Estimates, from a fitted model

For each compound: ML-estimated bandgap [eV]; ML-estimated Debye temperature [K]; ML-estimated Young's modulus [GPa]; ML-estimated highest Raman-active frequency [cm-1]
CuFe4MgO8 = 1.7 531 164 690
In3NaK2O6 = 3.8 422 135 520
CdEuGeTe4 = 1.4 156 34.9 220
Cr2GeTe3 = 0.32 215 58 270
KNaCrO4 = 2.6 330 39.8 930
GaSb0.09P0.91 = 2.0 417 128 380
Mg0.98Fe0.02O = 5.5 926 300 440
AgSbO2 = 2.6 208 45.3 640
MgCdGeS4 = 3.1 282 56 420
Zn1.007Te0.8883Se0.0567Sb0.049 = 2.0 229 61 200
Cs3Sb2I6.47Br2.53 = 2.1 115 17.0 180
Sn0.16Ca0.84Se = 2.4 284 77 210
LiGaTe2O6 = 4.3 313 70 810
CuAlTa0.2Cr3.8S8 = 1.5 377 110 450
TbNa9Te6 = 2.2 197 31.2 190
SnSiSe3 = 1.9 178 32.7 500